ordered GeTe₀.₁Se₀.₁S₁.₈ in P4̄, #81 / ML-HSE06 / clamped-ion dielectric permittivity ε(∞) 5.1
MgAlSbTe in R3m, #160 / ML-r2SCAN+rVV10 / effective hole mass 0.6 m₀